A machine-learned model estimated all of the following values to approximate the stated functional; they are not calculations or measurements. Some random noise has been added.

We report the ML-r²SCAN relaxed work of separation (impurity left on the energetically preferred surface) for a film of TiN(001) on Hf-terminated SrHfO3(101) (orthorhombic perovskite type) with fluorine at 1/3 monolayer coverage at the interface (remark: not checked against measurements) as 0.9 J/m^2.
For the work of separation after relaxation of an interface holding chlorine at 9.4 atoms per nm² between Au(001) and Ni2B(112) (CuAl2 type) (remark: not checked against measurements), ML-r²SCAN yields about 0.6 J/m^2.
Property: relaxed separation work; system: a film of Nb(110) on HfO2(101) (tetragonal zirconia structure) with hydrogen at a coverage of 1/3 ML at the interface (remark: not checked against measurements); ML-r²SCAN value: 1.26 J/m^2.
For the Co(0001)/Li3PO4(110) (lithiophosphate type) interface with 5.2e14 atoms/cm² of oxygen (remark: this method failed a lab check: a work of adhesion's change between two substrates), the film-substrate work of separation (including relaxation, with the impurity remaining on the surface where it is more stable) expected from ML-r2SCAN+rVV10 is 0.5 J/m^2.
Within the ML-r2SCAN+rVV10 approximation, the impurity-modified work of separation for MgAl2O4(001) (spinel type) coated with RuAl(110), with hydrogen at 0.65 monolayer coverage at the boundary (remark: this method failed a lab check: a work of adhesion's change between two substrates) takes the value 0.7 J/m^2.
Turning to the Ag(111)/Ta2O5(100) (B-type pentoxide type) stack with oxygen at a coverage of 0.47 ML between the layers (remark: not checked against measurements), the ML-r²SCAN relaxed work of separation amounts to 0.77 J/m^2.
We report the ML-r2SCAN+rVV10 relaxed work of separation (cost per unit area of detaching the film, with the impurity on the more favourable face) for the TiN(001)/WB(112) (α-MoB type) stack with an amount of aluminum equivalent to 0.11 ML between the layers (remark: this method has passed no lab check, and failed one on pairs that react) as about 1.7 J/m^2.
The ML-r²SCAN result for the relaxed work of separation of Bi(0001) in contact with ThO2(111) (fluorite type) across an interface containing titanium at an areal density of 6.6 nm^-2 (remark: not checked against measurements) is 1.0 J/m^2.
